Estimates, from a fitted model

# ML-estimated c-axis length [Å]; ML-estimated shear modulus G [GPa]; ML-estimated thermal conductivity κ [W/(m K)]
hexagonal B2Mo0.05W0.95 (P63/mmc, #194) = 14.6 220 50.0
Rb2BaV4O12 (P4/mmm) = 7.2 20 1.42
hexagonal Zr2Al0.52Pb0.48C (P63/mmc, #194) = 17.3 90 23.3
hexagonal Ag9Gd2Mn3P7 (P-6, #174) = 4.32 38 0.97
Pr6RuS2 (P-62m) = 6.8 25 1.20
tetragonal NaFe0.98Co0.02As (P4/nmm, #129) = 7.6 28 5.1
tetragonal Br4F5Rh4 (I4/mcm, #140) = 10.0 16 3.22
hexagonal La3LiS7Si (P63, #173) = 6.2 30 1.09